Output of a DFT surrogate for materials that may not exist (not first-principles results)

* Bi3 S2 Se1 (P-3m1), V_Se^0 defect, Se-rich: ML-r2SCAN meta-GGA defect formation energy 1.83 eV
* NaH(100) covered by Na(100): ML-r²SCAN+rVV10 (remark: this method failed a lab check) work of separation (WoS) 0.13 J/m²
* ordered ZnSn0.5Ge0.5As2(102) surface (I-4): ML-r²SCAN+rVV10 surface energy σ 0.84 J/m²
* Cs1 Ga1 S6 Y6(301) surface (I4/m): ML-r2SCAN meta-GGA E_vac − EF 2.35 eV
* Ag1 Sc1 Te2(001) surface (P-42_1m), from the bulk band edges: ML-r²SCAN+rVV10 ionization energy 4.89 eV
* Cu4 Ho1 In1(01-1) surface (P-1): ML-RPBE E_ads(N) from RPBE -0.18 eV
* TaNb12Al3 (Pmmm): ML-r2SCAN meta-GGA heat of formation -0.18 eV per atom
* Ag3 Au3 Mn1 S4 Se4 Ti1 (P-3m1): ML-r2SCAN meta-GGA shear modulus μ 14.8 GPa